Machine-learning estimates, not calculations

| Crystal | Symmetry | Case | Theory | Remark | Result |
|---|---|---|---|---|---|
| Ge | - | Li interstitial paired with a Sr substitutional (Li_i–Sr_Ge) | ML-HSE06 | shallow levels aren't counted | (+1/0) donor level above the valence band 0.17 eV |
| wurtzite AlN | P63mc | Cl on N's site next to interstitial C | ML-predicted HSE06 | shallow levels aren't counted | (+1/0) donor level above the valence band 2.4 eV |
| zinc-blende GaP | F-43m | Nb on Ga's site next to Y on Ga's site | surrogate HSE06 | shallow levels aren't counted | (0/-1) acceptor level above the valence band 2.11 eV |
| monoclinic ZrO2 | - | Li interstitial paired with P at the Zr position (Li_i–P_Zr) | ML-estimated HSE06 | shallow levels aren't counted | (0/-2) transition level above the valence band 4.52 eV |
| ZnO | - | Si at the Zn position paired with Nb at the Zn position (SiZn–NbZn) | estimated HSE06 | shallow levels aren't counted | (+5/+4) transition level above the valence band 0.95 eV |
| ZnSe | - | Zr at the Zn position paired with La at the Zn position (ZrZn–LaZn) | ML-HSE06 | shallow levels aren't counted | (+2/+1) double donor level above the valence band 1.54 eV |
| low quartz (SiO2) | - | Sn at the Si position paired with Sn at the Si position (SnSi–SnSi) | ML-predicted HSE06 | shallow levels aren't counted | (+1/0) donor level above the valence band 0.06 eV |
| hafnon (HfSiO4) | - | Sc at the Hf position paired with As at the Hf position (ScHf–AsHf) | surrogate HSE06 | shallow levels aren't counted | (-2/-4) transition level above the valence band 6.09 eV |
| hexagonal La2O3 | - | Si at the O position paired with N at the O position (SiO–NO) | ML-estimated HSE06 | shallow levels aren't counted | (+1/-1) transition level above the valence band 3.37 eV |
| c-BN | - | Y at the B position paired with Ta at the B position (YB–TaB) | ML-predicted HSE06 | shallow levels aren't counted | (0/-1) acceptor level above the valence band 5.2 eV |
| Si | - | Cr interstitial paired with an Ag substitutional (Cr_i–Ag_Si) | ML-predicted HSE06 | shallow levels aren't counted | (+1/0) donor level above the valence band 0.41 eV |
| 4H-SiC | - | Cu interstitial paired with Ti at the C position (Cu_i–Ti_C) | ML-predicted HSE06 | shallow levels aren't counted | (0/-1) acceptor level above the valence band 2.7 eV |
| 2H-MoS2 | P6_3/mmc, no. 194 | Re at the Mo position paired with In at the Mo position (ReMo–InMo) | ML-HSE06 | shallow levels aren't counted | (0/-1) acceptor level above the valence band 0.05 eV |
| α-Al2O3 | R-3c | interstitial Be next to interstitial O | surrogate HSE06 | shallow levels aren't counted | (+3/+2) triple donor level above the valence band 0.2 eV |
| anatase TiO2 | I4_1/amd, no. 141 | Cl interstitial paired with Mg at the Ti position (Cl_i–Mg_Ti) | estimated HSE06 | shallow levels aren't counted | (+1/-1) transition level above the valence band 1.17 eV |
| cubic Y2O3 | Ia-3 | N on O's site next to W on Y's site | ML-estimated HSE06 | shallow levels aren't counted | (+4/+3) transition level above the valence band 0.95 eV |
| Cu2O | Pn-3m, no. 224 | O self-interstitial paired with Br at the O position (O_i–Br_O) | ML-predicted HSE06 | shallow levels aren't counted | (+1/0) donor level above the valence band 0.49 eV |
| GaAs | - | La at the Ga position paired with F at the As position (LaGa–FAs) | estimated HSE06 | shallow levels aren't counted | (+2/0) transition level above the valence band 0.61 eV |
| wurtzite GaN | P63mc | Te on N's site next to interstitial F | ML-HSE06 | shallow levels aren't counted | (+2/+1) double donor level above the valence band 0.58 eV |
| rutile GeO2 | P42/mnm | Be on Ge's site next to Sn on Ge's site | estimated HSE06 | shallow levels aren't counted | (0/-1) acceptor level above the valence band 0.94 eV |
| cubic BAs | F-43m, no. 216 | Zr at the B position paired with Cl at the As position (ZrB–ClAs) | estimated HSE06 | shallow levels aren't counted | (0/-1) acceptor level above the valence band 1.73 eV |
| cubic diamond (C) | - | Li interstitial paired with a Mg substitutional (Li_i–Mg_C) | estimated HSE06 | shallow levels aren't counted | (+1/0) donor level above the valence band 1.39 eV |
| HfZrO4 | Pc, no. 7 | Ta at the Zr position paired with Mn at the Hf position (TaZr–MnHf), chemically ordered alloy | surrogate HSE06 | shallow levels aren't counted | (-2/-3) triple acceptor level above the valence band 5.03 eV |
| bixbyite In2O3 | Ia-3, no. 206 | Cd at the In position paired with Al at the In position (CdIn–AlIn) | surrogate HSE06 | shallow levels aren't counted | (+1/0) donor level above the valence band 0.51 eV |
| tetragonal SrTiO3 | I4/mcm | C on Sr's site next to Zr on Sr's site | surrogate HSE06 | shallow levels aren't counted | (0/-1) acceptor level above the valence band 3.23 eV |
| fluorite CaF2 | - | Re at the Ca position paired with B at the Ca position (ReCa–BCa) | ML-estimated HSE06 | shallow levels aren't counted | (0/-1) acceptor level above the valence band 7.49 eV |
| cubic CeO2 | - | C interstitial paired with Si at the Ce position (C_i–Si_Ce) | ML-estimated HSE06 | shallow levels aren't counted | (+4/+2) transition level above the valence band 2.16 eV |
| zinc-blende InP | F-43m | As on In's site next to a vacancy of In | ML-predicted HSE06 | shallow levels aren't counted | (0/-1) acceptor level above the valence band 0.55 eV |
| β-Si3N4 | P63/m | Zr on Si's site next to interstitial vanadium (V, which isn't a vacancy) | ML-estimated HSE06 | shallow levels aren't counted | (0/-1) acceptor level above the valence band 4.13 eV |
| monoclinic HfO2 | P21/c | Nb on Hf's site next to interstitial Cu | ML-predicted HSE06 | shallow levels aren't counted | (0/-2) transition level above the valence band 5.13 eV |
| 2H-WSe2 | P6_3/mmc, no. 194 | S at the Se position paired with Li at the W position (SSe–LiW) | ML-HSE06 | shallow levels aren't counted | (-2/-3) triple acceptor level above the valence band 1.18 eV |
| rhombohedral LaAlO3 | R-3c, no. 167 | Sb at the Al position paired with Fe at the La position (SbAl–FeLa) | ML-HSE06 | shallow levels aren't counted | (+2/+1) double donor level above the valence band 2.25 eV |